Estimated by a model fitted to DFT

I41/amd Mo2N(101) on Fm-3m NiSi2(111) by ML-predicted r2SCAN+rVV10 → work of separation 4.28 J m-2
P-31c Ti6O(0001) on Fm-3m ZrO2(110) by ML-predicted r2SCAN+rVV10 (remark: this method failed a lab check: work of separation) → work of separation 3 J m-2
hexagonal Nb4AlC3 (0001)/cubic ZnS (110) junction by ML-predicted r2SCAN+rVV10 (remark: this method failed a lab check: work of separation) → work of separation 2.54 J m-2
trigonal PtSe2 (0001)/cubic LaB6 (111) junction by ML-predicted r2SCAN+rVV10 → work of separation 0.67 J m-2